Crystal & Space group & Method & Predicted direct band gap [eV] \\
\hline
KScCr$_{2}$O$_{8}$ & P$\bar{3}$m1 & ML-DFT-r2SCAN & 2.7 \\
CsBSe$_{3}$ & P2$_{1}$/c & ML-r2SCAN+D4 & 2.1 \\